Task: estimate the ML-r2SCAN+rVV10 on a learned potential's paths result for scandium diffusion via vacancies in Sc2C (space group R-3m, No. 166) (path: the easiest).
Answer: migration energy 1.59 eV

Task: estimate the ML-r2SCAN on a learned potential's paths result for S migration by the vacancy mechanism in TbGaS (space group Pnma) (path: the easiest).
Answer: migration energy 1.88 eV

Task: estimate the ML-r2SCAN on a learned potential's paths result for tellurium diffusion via vacancies in Mn2BiTe (space group Pnma, No. 62) (path: the easiest).
Answer: migration energy 1.17 eV

Q: What does ML-HSE06 on a learned potential's paths give for radium diffusion via vacancies in Ra5Pa4Sb6O30 (space group P-1, No. 2) (ion charge: 2, path: the easiest)?
A: The migration energy is 2.00 eV.